{"compound": "Na2Co2MnO6", "space_group": "C2/m", "system": "(001) facet, from the bulk band edges", "method": "ML-r2SCAN+U", "ionization energy [eV]": 2.2}
{"compound": "Sr4Sn16S15O5", "space_group": "Immm", "system": "(011) facet, from the bulk band edges", "method": "ML-HSE06", "ionization energy [eV]": 4.8}
{"compound": "Ba3Ca2GaAu3S8", "space_group": "P-1", "system": "(001) surface, from the bulk band edges", "method": "ML-HSE06", "ionization energy [eV]": 5.4}
{"compound": "Sn3W2O9", "space_group": "R-3c", "system": "(11-20) facet, from the bulk band edges", "method": "ML-HSE06", "ionization energy [eV]": 5.9}
{"compound": "AgBe2InSe4", "space_group": "Cm", "system": "(010) surface, from the bulk band edges", "method": "ML-r2SCAN+rVV10", "ionization energy [eV]": 5.2}
{"compound": "GePdF6", "space_group": "R-3", "system": "(10-11) facet, from the bulk band edges", "method": "ML-r2SCAN+U", "ionization energy [eV]": 9.3}
{"compound": "Na2OsCdH6", "space_group": "P-3m1", "system": "(0001) facet, from the bulk band edges", "method": "ML-r2SCAN", "ionization energy [eV]": 4.0}
{"compound": "ZnCoSnF6", "space_group": "P-31c", "system": "(10-12) surface, from the bulk band edges", "method": "ML-HSE06", "ionization energy [eV]": 6.9}
{"compound": "Rb4MnCl6", "space_group": "R-3c", "system": "(10-11) facet, from the bulk band edges", "method": "ML-HSE06", "ionization energy [eV]": 6.2}
{"compound": "SrYAlS4", "space_group": "P21/m", "system": "(001) surface, from the bulk band edges", "method": "ML-r2SCAN", "ionization energy [eV]": 3.4}
{"compound": "CaYGaSe2S", "space_group": "Cmcm", "system": "(010) facet, from the bulk band edges", "method": "ML-HSE06", "ionization energy [eV]": 4.5}
{"compound": "Gd4Nb3VO16", "space_group": "Pbcm", "system": "(110) facet, from the bulk band edges", "method": "ML-r2SCAN", "ionization energy [eV]": 6.9}